# Predictions of a model fitted to DFT for real and hypothetical materials (not simulated directly)

formula & space group & case & functional & remark & result \\
\hline
amorphous Si$_{3}$In$_{73}$Te$_{24}$ & - & - & ML-r2SCAN+rVV10 & a learned potential made the glass & elastic modulus 35.2 GPa \\
Ba$_{2}$AgAu$_{6}$Si & R$\bar{3}$m & - & ML-r²SCAN & - & formation energy from the elements -0.51 eV atom⁻¹ \\
P2/c ZnWO4(110) on Pca21 HfO2(100) & - & - & ML-r2SCAN+rVV10 with HSE06 band edges & - & VBO (ZnWO$_{4}$ relative to HfO$_{2}$) 0.00 eV \\
HfRu on GaP(001) & - & - & ML-r2SCAN with HSE06 band edges & this method failed a lab check & electron Schottky barrier 1.01 eV \\
Nb$_{2}$Ge & I4/mcm & - & ML-PBEsol & - & room-temperature resistivity 52 μΩ·cm \\
Li3AlSiO5 & Pna21 & (010) surface & ML-r²SCAN & - & ionization energy 6.04 eV \\
Sc$_{3}$Al$_{5}$O$_{12}$ & Ia$\bar{3}$d & - & ML-r²SCAN & - & predicted VBM–CBM gap 4.67 eV \\
ScSn$_{2}$/BeTe(001) contact & - & - & ML-r2SCAN with HSE06 band edges & this method failed a lab check & electron Schottky barrier 1.35 eV \\